Estimates for ideal, clean interfaces

Compound	Functional	Ideal work of separation [J/m^2]
Pt(110)/LaRh2(111) stack	surrogate r²SCAN+rVV10	3.89